The ML-estimated phonon thermal conductivity of MgSnSb2 (room temperature) is 4.37 W/(m K).